Q: What does ML-r2SCAN meta-GGA give for Lu3AlN2 (lutetium aluminum nitride) in No. 194?
A: The compression modulus is 124 GPa.

Q: What does ML-r2SCAN+rVV10 give for amorphous Hf0.49Ca0.26Zr0.25OxNy (N/(N+O) = 0.41) (remark: a learned potential made the glass)?
A: The elastic modulus is 126 GPa.